According to ML-r2SCAN, Rh at infinite dilution in Ir in Fm-3m has a heat of solution from its element of -0.09 eV. At the ML-r2SCAN+rVV10 level, Ni2AsS2 in P63/mmc shows a plasma frequency of 3.25 eV. At the ML-r2SCAN with HSE06's shift level, amorphous Ge57Te16Se27 (remark: a learned potential made the glass; this method failed a lab check) shows a predicted Tauc gap of 0.47 eV. According to ML-HSE06, Ag1 Li1 Si7 in P-43m has a formation energy of 0.06 eV/atom.